Learned estimates of DFT results for materials that may not exist (not calculations).

With ML-r2SCAN, we obtain for monoclinic NaLa5Br4 [C2/m, No. 12] a ρλ product along the best axis of 25.8 ×10⁻¹⁶ Ω m².
With ML-r2SCAN, we obtain for cubic RhSbSe [P2_13, No. 198] a frequency of the highest polar LO mode of 255 cm^-1.
Calculations on Ca3TeS2 [P-3m1] with ML-r2SCAN+rVV10 shifted to the HSE06 gap yield an index of refraction at 589 nm for light polarized perpendicular to the c-axis of 2.39.
With ML-r2SCAN with HSE06 band edges, we obtain for the O self-interstitial (O_i) in rhombohedral Dy3O3N [R-3m, No. 166] (in the growth that favours it most) (remark: further charges may be stable) a formation energy at the VBM for charge state +2 of 1.83 eV.
Calculations on tetragonal Sc4AlPd3 [P4/mmm, No. 123] with ML-r2SCAN yield a net magnetic moment μ of 0.000 Bohr magnetons per atom.
Calculations on monoclinic Ga2OCl3 [C2/m, No. 12] with ML-r2SCAN+rVV10 shifted to the HSE06 gap yield a birefringence in the long-wavelength limit of 0.097.
With ML-r2SCAN+SOC, we obtain for orthorhombic LiMnAuSe2 [Cmme, No. 67] an electronic band gap at the r2SCAN+SOC level of 1.24 eV.
Calculations on triclinic Y2Cu(SeO4)2(TeO3)2 [P-1, No. 2] with ML-r2SCAN and HSE06 yield a frequency of the highest polar LO mode of 996 cm^-1.
With ML-r2SCAN+U shifted to the HSE06 gap, we obtain for AlMoO4F [P4/nmm] an Abbe's number of 30.6.
Calculations on the junction between InGaSb (In fraction 0.125) and In0.4375Ga0.5625As0.125Sb0.875 grown on InAs(001) with ML-HSE06+SOC yield an estimated energy gap of In0.4375Ga0.5625As0.125Sb0.875 of 0.288 eV.
Calculations on orthorhombic perovskite GdGaO3(100)/orthorhombic Rb2Se3(110) with ML-r2SCAN+rVV10 yield an interface dipole (ID) of 0.93 eV.
Calculations on orthorhombic Ca2TiS4 [Pnma, No. 62] with ML-r2SCAN+rVV10 and r2SCAN yield an averaged LO-phonon energy ELO of 40.7 meV.
With ML-r2SCAN, we obtain for hexagonal La2Sc2AgBiC2 [P-6m2, No. 187] a speed of sound (transverse waves) of 2.22 km/s.
Calculations on monoclinic SrTi11ZnAs2O25 [P2_1, No. 4] with ML-r2SCAN+U and HSE06 yield an optical reflectivity at photon energies below Eg of 0.136.
With ML-r2SCAN shifted to the HSE06 gap, we obtain for K3AlIn2O6 [C2/m] a long-wavelength index of refraction of 1.82.
With ML-r2SCAN+rVV10, we obtain for orthorhombic Sn2Te3 [C222_1, No. 20] a C13 of 20 GPa.
With ML-r2SCAN, we obtain for monoclinic Sr2Ni(AsO4)2 [C2/m, No. 12] a C66 of 26.6 GPa.
With ML-r2SCAN, we obtain for monoclinic Ca8InGa2 [C2/m, No. 12] an elastic anisotropy index Aᵁ of 0.80.
Calculations on cubic BaS(100) covered by cubic Mg2Sn(111) with ML-r2SCAN+rVV10 with HSE06 band edges yield an electron barrier from BaS into Mg2Sn of -0.11 eV.
Calculations on tetragonal Nb2MoRh9 [P4/mmm, No. 123] with ML-r2SCAN yield an ε2^inter(3 eV) of 32.7.
Calculations on Sn3At3Br2Cl [P3m1] with ML-r2SCAN shifted to the HSE06 gap+SOC yield a direct-transition absorption coefficient α(589 nm) of 3.9 per μm.
With ML-r2SCAN+rVV10 shifted to the HSE06 gap, we obtain for triclinic KRbBa2Tb2Br12 [P-1, No. 2] an Abbe's number of 31.6.
With ML-r2SCAN+SOC, we obtain for orthorhombic MgZnPdO4 [Imma, No. 74] a spin-orbit-induced spin splitting in the valence band of 0.00 meV.
With ML-r2SCAN+rVV10 with HSE06 band edges, we obtain for rhombohedral Al2O3(0001) covered by trigonal ThCu2P2(0001) an electron barrier from Al2O3 into ThCu2P2 of -5.06 eV.